Surrogate-model predictions

P4/nmm ZrSiS(001) on Fm-3m KCl(100) was studied in ML-r²SCAN+rVV10 (remark: this method failed a lab check: work of separation), where its W_sep equals 0.2 J m⁻². a film of Tc(0001) on Pd3B(001) was studied in ML-r²SCAN+rVV10, where its W_sep equals 3.9 J m⁻². Within ML-r²SCAN+rVV10, a film of Dy(0001) on NdCd(111) is found to have a W_sep of 2.1 J m⁻². Within ML-r²SCAN+rVV10, Fm-3m Au(111) on Pm-3n Mo3Ga(100) is found to have a W_sep of 3.3 J m⁻². Within ML-r²SCAN+rVV10, a film of rock-salt NbN(100) on HfS2(0001) (remark: this method failed a lab check: work of separation) is found to have a W_sep of 1.2 J m⁻². Within ML-r²SCAN+rVV10, a film of TiAl3(001) on Ba4Sb2O(001) (remark: this method failed a lab check: work of separation) is found to have a W_sep of 1.2 J m⁻². a film of BaNbO3(100) on SrTl(100) was studied in ML-r²SCAN+rVV10, where its W_sep equals 2.3 J m⁻². a film of SrAg5(0001) on SnO2(101) was studied in ML-r²SCAN+rVV10 (remark: this method failed a lab check: work of separation), where its W_sep equals 2.1 J m⁻². P4/mbm Mo3B2(110) on P6/mmm AlB2(10-11) was studied in ML-r²SCAN+rVV10, where its W_sep equals 5 J m⁻². Within ML-r²SCAN+rVV10, a film of Na(110) on Ga(111) is found to have a W_sep of 1.2 J m⁻². Within ML-r²SCAN+rVV10, a film of Ag3Sn(001) on Pt2Si(101) is found to have a W_sep of 2.1 J m⁻². a film of FeNi3(110) on ZrSi(010) was studied in ML-r²SCAN+rVV10, where its W_sep equals 3.9 J m⁻². Within ML-r²SCAN+rVV10, a film of AuSn(0001) on NiB(110) is found to have a W_sep of 2.2 J m⁻². Pnma FeB(001) on Cmcm BaPd(010) was studied in ML-r²SCAN+rVV10, where its W_sep equals 1.3 J m⁻². Within ML-r²SCAN+rVV10, a film of MnPd(001) on PrHg(111) is found to have a W_sep of 2.7 J m⁻². a film of PdTe(10-10) on Sn(110) was studied in ML-r²SCAN+rVV10, where its W_sep equals 1.1 J m⁻². Within ML-r²SCAN+rVV10, a film of NbSb2(001) on Ti3Ge(101) is found to have a W_sep of 3.3 J m⁻². a film of WP2(010) on Cs2Se3(110) was studied in ML-r²SCAN+rVV10 (remark: this method failed a lab check: work of separation), where its W_sep equals 0.5 J m⁻². a film of NiGe(001) on ThN(100) was studied in ML-r²SCAN+rVV10, where its W_sep equals 2.2 J m⁻². Pnma IrGe(101) on I-42d MgGeAs2(110) was studied in ML-r²SCAN+rVV10 (remark: this method failed a lab check: work of separation), where its W_sep equals 1.9 J m⁻². Within ML-r²SCAN+rVV10, a film of PtSi(011) on CaO(100) (remark: this method failed a lab check: work of separation) is found to have a W_sep of 1.5 J m⁻². a film of RbTbS2(10-14) on LaScO3(111) was studied in ML-r²SCAN+rVV10, where its W_sep equals 1.1 J m⁻². Within ML-r²SCAN+rVV10, Ca(111) on top of Re-terminated rhenium diboride-type ReB2(0001) (remark: this method has passed no lab check, and failed one on pairs that react) is found to have a W_sep of 2.4 J m⁻². Pm-3m MgAu(100) on Pnma Sr3SiO(010) was studied in ML-r²SCAN+rVV10 (remark: this method failed a lab check: work of separation), where its W_sep equals 1.2 J m⁻². Within ML-r²SCAN+rVV10, P63/mmc Zr(0001) on Fd-3m SrPd2(100) is found to have a W_sep of 3.2 J m⁻². Within ML-r²SCAN+rVV10, a film of Nb3Si2(110) on Nb(110) is found to have a W_sep of 4.3 J m⁻². a film of YPd3(110) on ScF3(110) was studied in ML-r²SCAN+rVV10 (remark: this method failed a lab check: work of separation), where its W_sep equals 1.5 J m⁻². a film of AuSn4(001) on BAs(111)A was studied in ML-r²SCAN+rVV10 (remark: this method failed a lab check: work of separation), where its W_sep equals 1.6 J m⁻². Within ML-r²SCAN+rVV10, a film of Zn(0001) on monoclinic HfO2(10-1) (remark: this method failed a lab check: work of separation) is found to have a W_sep of 0.8 J m⁻². a film of Ba3As2O8(0001) on LiI(100) was studied in ML-r²SCAN+rVV10, where its W_sep equals 0.3 J m⁻². a film of PtSe2(0001) on YPd3(111) was studied in ML-r²SCAN+rVV10, where its W_sep equals 1.5 J m⁻². a film of Y4C5(100) on CaCrO4(110) was studied in ML-r²SCAN+rVV10 (remark: this method failed a lab check: work of separation), where its W_sep equals 2.2 J m⁻².